Surrogate-model predictions

Task: estimate the estimated r2SCAN result for O-site Br with an adjacent O vacancy in charge state -1 in GeO2 (α-quartz).
Answer: migration barrier 3.6 eV

Task: estimate the surrogate HSE06 result for N atom at an interstitial site in charge state +1 in Cu2O (cuprite).
Answer: diffusion barrier 1.45 eV